Machine-learning estimates for real and hypothetical materials.

## Hg<sub>2</sub>Tl<sub>9</sub>Cs<sub>3</sub>Se<sub>8</sub> in C2/m, no. 12
ML-r2SCAN meta-GGA results
shear modulus: 6.1 GPa

## Rb₂MoF₅ (rubidium molybdenum fluoride) in C2/c, no. 15
ML-HSE06 hybrid DFT results
predicted band gap: 3.80 eV

## Sr<sub>x</sub>Ca<sub>1−x</sub>ZrO<sub>3</sub> (x = 0.5)/KNbO<sub>3</sub> interface grown on PbSnO<sub>3</sub>(001)
an ML model of a dielectric-dependent hybrid + spin-orbit coupling results
remark: this method failed a lab check
hole barrier from the first layer into the second: -0.71 eV

## Zr<sub>6</sub>SiCl<sub>2</sub> in Pnnm, no. 58, (001)-oriented surface
ML-r2SCAN meta-GGA results
work function: 3.44 eV